compound & method & remark & total dielectric constant (electronic + ionic) \\
\hline
amorphous magnesium germanium yttrium oxynitride (Mg0.38Ge0.38Y0.24O0.913N0.391) & ML-r2SCAN & a learned potential made the glass & 13.3 \\
a-Al0.55Hf0.29Ta0.16O1.81 & ML-r2SCAN & a learned potential made the glass & 13.3 \\
amorphous aluminum silicon zirconium oxynitride (Al0.69Si0.16Zr0.15O1.103N0.368) & ML-r2SCAN & a learned potential made the glass & 10.7 \\
amorphous hafnium tin yttrium oxynitride (Hf0.78Sn0.13Y0.09O0.782N0.782) & ML-r2SCAN & a learned potential made the glass & 24.1 \\
amorphous Si72B19Mg9 oxynitride with 67% N & ML-r2SCAN & a learned potential made the glass & 7.19 \\
a-Se0.47Pb0.29Ge0.14Sb0.1 & ML-r2SCAN & a learned potential made the glass & 26.8 \\
a-Te0.51Ge0.38S0.11 & ML-r2SCAN & a learned potential made the glass & 24.1 \\
a-S0.87Se0.09P0.04 & ML-r2SCAN & a learned potential made the glass & 4.89 \\
amorphous Si75S25 oxide & ML-r2SCAN & a learned potential made the glass & 4.11 \\
a-Si0.66Sb0.28Te0.06 & ML-r2SCAN & a learned potential made the glass & 18.3 \\
a-Hf0.41Si0.4Ta0.12Zr0.07O2.06 & ML-r2SCAN & a learned potential made the glass & 10.8 \\
a-Hf0.56Ta0.42Al0.02O2.2 & ML-r2SCAN & a learned potential made the glass & 18.5 \\